These calculated values have been blurred a little, so none is exact

Compound, Symmetry, System, Theory, Remark, Result
monoclinic hafnium(IV) oxide, -, Zr_Hf-H_i, approximate hybrid DFT (HSE06), -, binding energy E_b for neutral defects (positive if bound) 0.19 eV
4H-carborundum, -, Al_Si-V_C, approximate hybrid DFT (HSE06), -, trap level E_t − E_v (−/2−) 2.68 eV
alpha-quartz silicon(IV) oxide, "P3_221, trigonal", Hf_Si-O_i, approximate hybrid DFT (HSE06), Hf_Si–O_i(+1) is lower with its parts further apart, trap level E_t − E_v (2+/+) 0.89 eV
AlN (aluminium nitride), -, Ge_Al-Zr_Al, approximate hybrid DFT (HSE06), the host may rearrange around Ge_Al–Zr_Al(-2), binding energy E_b for Fermi level at the conduction band minimum (positive if bound) 1.18 eV
zinc-blende InP, F-43m, Be on In's site next to P on In's site, approximate hybrid DFT (HSE06), -, binding energy E_b for Be_In′ + P_In• -> (Be_In-P_In)× (positive if bound) 0.17 eV
alpha-aluminum(III) oxide, "R-3c, rhombohedral", Ga_Al-Mg_Al, approximate hybrid DFT (HSE06), -, binding energy E_b for Ga_Al× + Mg_Al′ -> (Ga_Al-Mg_Al)′ (positive if bound) 0.2 eV
wurtzite GaN, P63mc, O on N's site next to P on N's site, approximate hybrid DFT (HSE06), -, binding energy E_b for O_N• + P_N× -> (O_N-P_N)• (positive if bound) 0.27 eV
β-Ga2O3, C2/m, Fe on Ga's site next to Si on Ga's site, approximate hybrid DFT (HSE06), -, binding energy E_b for Fe_Ga× + Si_Ga• -> (Fe_Ga-Si_Ga)• (positive if bound) 0.27 eV